Surrogate-model predictions

compound & symmetry & system & functional & result \\
\hline
c-BAs & - & Mg_B-Zn_B pair & surrogate HSE06 & binding energy of the complex formed via Mg_B(-1) + Zn_B(-1) → Mg_B–Zn_B(-2) -0.54 eV \\
monoclinic HfO$_{2}$ & No. 14 & complex of interstitial vanadium and substitutional Ca on the Hf site & ML-estimated HSE06 & E$_{b}$ for Ca$_{\mathrm{Hf}}$′′ + vanadium$_{\mathrm{i}}^{×}$ → (Ca$_{\mathrm{Hf}}$-vanadium$_{\mathrm{i}}$)′′ (positive = bound) 0.4 eV \\
cubic Sc2O3 & Ia-3 & Zn substituting for Sc in the first coordination shell of an extra Ni atom between lattice sites & ML-HSE06 & energy released by the reaction Zn_Sc(-1) + Ni_i(+1) → Zn_Sc–Ni_i(0) 0.98 eV \\
wurtzite BeO & - & S on O's site next to Zr on Be's site & ML-predicted HSE06 & binding energy associated with S_O(0) + Zr_Be(+2) → S_O–Zr_Be(+2) 0.45 eV \\
2H-WS2 & P63/mmc & nearest-neighbor pair of a Sc_W substitution and a Be_W substitution & ML-HSE06 & binding energy of the pair in charge state 0 0.91 eV \\
wurtzite AlN & P63mc & substitutional niobium on the aluminum sublattice next to an oxygen interstitial & ML-HSE06 & binding energy for E_F pinned at the valence band's top -0.01 eV \\
alpha-Al2O3 & R-3c & Sn_Al-Ni_i complex & surrogate HSE06 & energy lowering upon pairing, Sn_Al(+1) + Ni_i(0) → Sn_Al–Ni_i(+1) 0.61 eV \\
cuprite Cu2O & - & Sc on Cu's site next to interstitial Li & ML-predicted HSE06 & fixed-charge binding energy for Sc_Cu(0) + Li_i(+1) → Sc_Cu–Li_i(+1) 0.27 eV \\
rhombohedral LaAlO3 & R-3c & In on La's site next to interstitial Cu & ML-HSE06 & fixed-charge binding energy for In_La(0) + Cu_i(+1) → In_La–Cu_i(+1) 0.45 eV \\
crystalline InGaZnO4, with Ga and Zn ordered in rows & - & N_O-Sc_Zn pair & estimated HSE06 & pair binding energy (N_O(+5) + Sc_Zn(+1) → N_O–Sc_Zn(+6)) -2 eV \\
alpha-quartz SiO2 & P3221 & P on O's site next to interstitial O & ML-estimated HSE06 & binding energy (positive if they attract) (between neutral defects) 4.23 eV \\
zinc-blende GaAs & - & Mo_Ga-Ti_Ga pair & ML-predicted HSE06 & Fermi-level-dependent binding energy at the conduction band's bottom 0.22 eV \\
diamond & - & nearest-neighbor pair of a V_C vacancy and Li replacing a C atom & estimated HSE06 & charge-conserving binding energy for Li_C(-2) + v_C(-1) → Li_C–v_C(-3) 6.01 eV \\
HfSiO4 & I41/amd & B_Si substitution paired with substitutional Ge on the Si sublattice & ML-predicted HSE06 & pair binding energy for a Fermi level at mid-gap 0.1 eV \\
baddeleyite (ZrO2) & - & complex of indium substituting for zirconium and nitrogen at an oxygen site & ML-predicted HSE06 & binding energy (attraction positive) for In_Zr(-1) + N_O(+5) → In_Zr–N_O(+4) 1.61 eV \\
α-GaN & - & complex of an In atom occupying a Ga site and Sb at a Ga site & surrogate HSE06 & energy lowering upon pairing, In_Ga(0) + Sb_Ga(+2) → In_Ga–Sb_Ga(+2) -0.01 eV \\
diamond-cubic Ge & Fd-3m & nearest-neighbor pair of Si substituting for Ge and substitutional O on the Ge sublattice & surrogate HSE06 & stabilization energy of the pair in O_Ge(-2) + Si_Ge(0) → O_Ge–Si_Ge(-2) 0.48 eV \\
beta-Ga2O3 & C2/m & nearest-neighbor pair of an extra, interstitial C atom and N at an O site & ML-HSE06 & binding energy for E_F pinned at the conduction band's bottom 0.66 eV \\
zinc-blende GaP & - & Be on the Ga site next to In at a Ga site & estimated HSE06 & charge-neutral pair binding energy 0.05 eV \\
SiGe, ordered as zinc blende (the real alloy is random) & - & nearest-neighbour configuration of a single Sn atom replacing Ge and an empty Ge lattice site & ML-predicted HSE06 & energy gain upon Sn_Ge(0) + v_Ge(-2) → Sn_Ge–v_Ge(-2) 0.53 eV \\
beta-Si3N4 & P63/m & Ti on Si's site next to Ti on Si's site & estimated HSE06 & binding energy for E_F pinned at the valence band's top 0.09 eV \\
CaF2 & Fm-3m & As on F's site next to N on F's site & surrogate HSE06 & binding energy of the +2 complex 4.46 eV \\
rutile SnO2 & - & nearest-neighbor pair of S on the O site and a F atom occupying an O site & estimated HSE06 & binding energy (positive if they attract) (F_O(+1) + S_O(+6) → F_O–S_O(+7)) -1.29 eV \\
hexagonal GeO2 & - & Cd on Ge's site next to Mg on Ge's site & surrogate HSE06 & binding energy of the complex formed via Cd_Ge(-1) + Mg_Ge(-1) → Cd_Ge–Mg_Ge(-2) 1.13 eV \\